| Compound | Space group | Theory | Result |
|---|---|---|---|
| ZrZn | P4/mmm, no. 123 | ML-r²SCAN | max. plasma freq. 2.62 eV |
| C10H21ClAgN3Si | P-1 | ML-r²SCAN+rVV10 shifted to the HSE06 gap | long-wavelength refractive-index anisotropy 0.074 |
| LiZn(SO<sub>4</sub>)(OH) | P2<sub>1</sub>/m, no. 11 | ML-r²SCAN | density of states effective mass of holes 5.7 m₀ |
| CsRbSnSe3 | C2/m | ML-r²SCAN with spin–orbit coupling | VB spin splitting 0.00 meV |